# Neural-network predictions

ML-HSE06 hybrid DFT gives interstitial H in Ag2HgGeTe2S2 in C2 (remark: further charges may be stable) an E(1+/0) - E_VBM of 0.86 eV. ML-r2SCAN with HSE06 band edges predicts that As on the O site in monoclinic Cs6K12V12Bi4O45 in P2/c, No. 13 (remark: further charges may be stable) has an E(1+/0) - E_VBM of 2.09 eV. ML-HSE06 hybrid DFT gives Tm on the Pb site in cubic lead telluride (PbTe) in Fm-3m, No. 225 (remark: further charges may be stable; 4f levels left out) an E(1+/0) - E_VBM of 1.13 eV. ML-r2SCAN+rVV10 with HSE06 band edges predicts that Ge on In's site in CuInTe2 in I-42d (remark: further charges may be stable) has an E(1+/0) - E_VBM of 0.60 eV. ML-HSE06 hybrid DFT predicts that a P interstitial in orthorhombic NH4H2PO2 in Cmme, No. 67 (remark: further charges may be stable) has an E(1+/0) - E_VBM of 3.70 eV. ML-r2SCAN with HSE06 band edges predicts that a Ge vacancy in triclinic Ce2Sn3Ge3O16 in P1, No. 1 (remark: further charges may be stable) has an E(1+/0) - E_VBM of 1.64 eV. ML-r2SCAN with HSE06 band edges predicts that Tm on H's site in C12H12Br4N2O4 in C2/c (remark: further charges may be stable; 4f levels left out) has an E(1+/0) - E_VBM of 2.36 eV. ML-HSE06 hybrid DFT predicts that Fe on the Zn site in monoclinic Bi6ZnO7(PO4)2 in C2, No. 5 (remark: further charges may be stable) has an E(1+/0) - E_VBM of 2.54 eV. ML-r2SCAN with HSE06 band edges gives Tm on the Ta site in orthorhombic calcium bismuth tantalum oxide (CaBi2Ta2O9) in Cmc2_1, No. 36 (remark: further charges may be stable; 4f levels left out) an E(1+/0) - E_VBM of 0.76 eV. ML-HSE06 hybrid DFT gives an O interstitial in triclinic C14H16N2OPd in P-1, No. 2 (remark: further charges may be stable) an E(1+/0) - E_VBM of 0.33 eV. ML-r2SCAN+rVV10 with HSE06 band edges gives In on the Cd site in tetragonal silver cadmium gallium selenide (AgCd2GaSe4) in I-42m, No. 121 (remark: further charges may be stable) an E(1+/0) - E_VBM of 1.43 eV. ML-HSE06 hybrid DFT gives Se on the As site in monoclinic Ba3Si2As4 in C2/c, No. 15 (remark: further charges may be stable) an E(1+/0) - E_VBM of 1.33 eV. ML-HSE06 hybrid DFT gives Cr on Pt's site in PdPt3Se4 in P42/m (remark: further charges may be stable) an E(1+/0) - E_VBM of 0.34 eV. ML-r2SCAN+rVV10 with HSE06 band edges predicts that a Cd-on-S antisite defect in orthorhombic magnesium cadmium sulfide (MgCd2S3) in Cmc2_1, No. 36 (remark: further charges may be stable) has an E(1+/0) - E_VBM of 2.19 eV. ML-HSE06 hybrid DFT gives S on the P site in orthorhombic calcium ruthenium phosphide (Ca2RuP4) in Pbca, No. 61 (remark: further charges may be stable) an E(1+/0) - E_VBM of 0.89 eV. ML-HSE06 hybrid DFT predicts that La on the Ba site in NASICON-type BaZr4(PO4)6 (remark: further charges may be stable) has an E(1+/0) - E_VBM of 5.46 eV. ML-HSE06 hybrid DFT predicts that In on Ge's site in Li2SrGeO4 in I-42m (remark: further charges may be stable) has an E(1+/0) - E_VBM of 0.83 eV. ML-HSE06 hybrid DFT gives an O interstitial in cubic sodium oxide (Na2O) in Pn-3m, No. 224 (remark: further charges may be stable) an E(1+/0) - E_VBM of 0.21 eV. ML-r2SCAN with HSE06 band edges gives vanadium on the Be site in monoclinic Be2Si2AsP3 in C2, No. 5 (remark: further charges may be stable) an E(1+/0) - E_VBM of 1.16 eV. ML-r2SCAN with HSE06 band edges predicts that N vacancy in BaZr2Ge7TeN12 in P1 (remark: further charges may be stable) has an E(1+/0) - E_VBM of 1.97 eV. ML-HSE06 hybrid DFT predicts that Te on the Br site in cubic K3OBr in Pm-3m, No. 221 (remark: further charges may be stable) has an E(1+/0) - E_VBM of 0.19 eV. ML-r2SCAN with HSE06 band edges predicts that an O vacancy in hexagonal Be2CON2 in P6_3/mmc, No. 194 (remark: further charges may be stable) has an E(1+/0) - E_VBM of 2.16 eV. ML-HSE06 hybrid DFT gives F on the Se site in monoclinic CuBSeS in Cc, No. 9 (remark: further charges may be stable) an E(1+/0) - E_VBM of 1.36 eV. ML-HSE06 hybrid DFT gives an In-on-Zn antisite defect in tetragonal ZnIn2GeAs4 in I-42m, No. 121 (remark: further charges may be stable) an E(1+/0) - E_VBM of 0.63 eV.